Surrogate-model predictions

- Al2O3 [C2/m], interstitial bromine diffusion, θ-phase, charge +3: surrogate r2SCAN activation energy for migration 0.94 eV